Within ML-r²SCAN, BiPr2LaO4I4 (space group #6) is found to have a r2SCAN electronic dielectric constant of 4.85.
Within ML-r2SCAN and r2SCAN+rVV10, K2N4O3 (space group #38) is found to have an ε_inf of 2.49.
Within ML-HSE06, Sr6Y2B4W3O24 (space group R-3m) is found to have an ε_inf of 3.59.
SnInSiN3 (space group #173) was studied in ML-r²SCAN, where its r2SCAN electronic dielectric constant equals 6.68.